Estimates from a network trained on simulations for materials that may not exist (not simulated directly)

formula & symmetry & case & theory & result \\
\hline
PdAu₉Ta₁₂N₁₀(010) & Pm & - & ML-RPBE & E_ads of OH (RPBE) 0.42 eV \\
Tb5Ge3B & P63/mcm & (10-11) surface & ML-RPBE & sulfur adsorption energy calculated with the RPBE functional -3.06 eV \\
Ta2Mn2Co3NiSb4 & C2 & (10-1) surface & an ML model of the study of adsorption in HSE06+D4 (starting from r2SCAN's structures) & HSE06+D4 adsorption energy of sulfur -2.41 eV \\
Pd₂Mg₁₀AgAu₁₁(001) & P4̄m2 & - & an ML model of the study of adsorption in HSE06 (starting from r2SCAN+rVV10's structures) & H adsorption energy (HSE06) 0.14 eV \\
Mg₄Cr₄Pt₃Ge₆(111) & Pm3̄n & - & an ML model of the study of adsorption in HSE06+D4 (starting from r2SCAN+rVV10's structures) & ΔE_ads(CO) at the HSE06-D4 level -1.65 eV \\
La₇Nb₁₆C₃₂(001) & Pm & - & ML-RPBE & oxygen adsorption energy calculated with the RPBE functional -1.14 eV \\
BaLaIn(112) & Pmmn & - & ML-RPBE & E_ads of CH₃ (RPBE) 0.29 eV \\
tungsten monoboride(210) & Pnma & - & ML-RPBE & nitrogen adsorption energy calculated with the RPBE functional -0.73 eV \\
Hf₂ScAs₆(001) & P4/nmm & - & ML-RPBE & E_ads of CO (RPBE) -0.37 eV \\
Lu₆Al₂C(100) & Fm3̄m & - & an ML model of the study of adsorption in HSE06+D4 (starting from r2SCAN's structures) & HSE06+D4 adsorption energy of oxygen -3.86 eV \\
Ba₃Sr₅Ca₂Zn₅Cu₅(011) & Pmc2₁ & - & an ML model of the study of adsorption in HSE06+D4 (starting from r2SCAN's structures) & ΔE_ads(CO) at the HSE06-D4 level -1.37 eV \\
Sc₄Al₃Si(111) & Pmm2 & - & ML-r2SCAN meta-GGA & ΔE_ads(NH₃) at the r²SCAN level -1.11 eV \\
CoRh₆In₃(010) & P2₁/m & - & ML-r2SCAN meta-GGA & r2SCAN-calculated hydrogen adsorption energy ΔE_H -0.69 eV \\
Pd2Se3 & R-3m & (10-11) surface & ML-RPBE & sulfur adsorption energy calculated with the RPBE functional 0.44 eV \\
MgZrMo(001) & P4/nmm & - & an ML model of the study of adsorption in HSE06 (starting from r2SCAN's structures) & N adsorption energy (HSE06) -1.47 eV \\
Fe₃Rh₁₃(111) & Amm2 & - & an ML model of the study of adsorption in HSE06 (starting from r2SCAN+rVV10's structures) & energy of adsorption of CO from the Heyd–Scuseria–Ernzerhof (HSE06) functional -2.21 eV \\
ErMo₆Si₈(112̄0) & R3̄ & - & ML-RPBE & E_ads of CO (RPBE) -1.54 eV \\
MgPd₂Al₂(201) & P4/mbm & - & ML-RPBE & E_ads of CH₃ (RPBE) 0.65 eV \\
TaMo₂C₂(010) & P2₁/c & - & ML-r2SCAN meta-GGA & r2SCAN-calculated fluorine adsorption energy ΔE_F -2.01 eV \\
MgMn₃TiO₈(101̄) & C2/m & - & ML-RPBE & oxygen adsorption energy calculated with the RPBE functional 2.36 eV \\
LaSiC₆(001) & P1̄ & - & ML-RPBE & E_ads of CO (RPBE) -0.21 eV \\
Mn₇Nb₁₇Sn₈(110) & Fm3̄m & - & an ML model of the study of adsorption in HSE06 (starting from r2SCAN's structures) & energy of adsorption of OH from the Heyd–Scuseria–Ernzerhof (HSE06) functional -1.91 eV \\
zirconium monosulfide(101̄1) & P6̄2m & - & ML-RPBE & E_ads of CO (RPBE) -1.78 eV \\
Ni₁₂Au₇Al₄(131) & C2/m & - & ML-r2SCAN meta-GGA & ΔE_ads(OH) at the r²SCAN level -0.68 eV \\